Cs4N2ICl (Cc); ML-r²SCAN+rVV10; average electron effective mass 1.0 m0
C28H22N2O18Sm2 (#14), carriers: electrons; ML-HSE06 with spin-orbit coupling where it matters, over all directions; average electron effective mass 7 m0
C4H4B2N20 (#2); ML-r²SCAN+rVV10; average electron effective mass 10 m0
P3H29C28O7 (#9); ML-r²SCAN+rVV10; average electron effective mass 12 m0
Ag5 Ca3 F24 Mn1 Mo3 (#163); ML-r²SCAN+U; average electron effective mass 0.8 m0
CuGaMoO5 (copper gallium molybdenum oxide) (#129); ML-r²SCAN, without spin-orbit coupling, over all directions; average electron effective mass 2.7 m0
Ge5 S9 Te1 (#81); ML-r²SCAN+rVV10; average electron effective mass 0.9 m0
MgPdPt2O6 (magnesium palladium platinum oxide) (#65); ML-DFT-r2SCAN; average electron effective mass 2.4 m0
In1 Ra2 S6 Sb1 (#5); ML-DFT-r2SCAN; average electron effective mass 0.5 m0
Cr4 Ge1 O18 Ti5 (#2); ML-r²SCAN+U; average electron effective mass 5 m0
RaSbO2F (P21/m); ML-DFT-r2SCAN; average electron effective mass 1.0 m0
Br1 C16 I1 K16 O2 (#2); ML-r²SCAN+rVV10; average electron effective mass 1.4 m0
Na2 S6 Si2 Zn1 (#12); ML-DFT-r2SCAN; average electron effective mass 0.8 m0
Cd3S2Br2 (I213); ML-r²SCAN+rVV10; average electron effective mass 0.25 m0
C2H6NaN4O4P (#43); ML-r²SCAN+rVV10; average electron effective mass 10 m0
AgZn2InSe4 (silver zinc indium selenide) (#31); ML-r²SCAN+rVV10; average electron effective mass 0.11 m0
Au1 Ca1 F12 Sc2 Zn2 (#2); ML-DFT-r2SCAN; average electron effective mass 11 m0
Ca1 Cu3 F9 Sn1 V1 (#42); ML-r²SCAN+U; average electron effective mass 0.8 m0
C6Li8Sc2O4 (P-1); ML-r²SCAN+rVV10; average electron effective mass 1.2 m0
N28 Si13 Ti1 W7 (#146); ML-DFT-r2SCAN; average electron effective mass 2.2 m0
Ca2ZrWO6 (calcium zirconium tungsten oxide) (#14); ML-r²SCAN+U; average electron effective mass 1.5 m0
Br10 Gd1 H1 Nb6 Se16 (#68); ML-r²SCAN+rVV10; average electron effective mass 4 m0
Ag2 As1 Rb4 Sb1 (#38); ML-DFT-r2SCAN; average electron effective mass 0.4 m0
C12H13Hf2N (Pc); ML-r²SCAN+rVV10; average electron effective mass 5 m0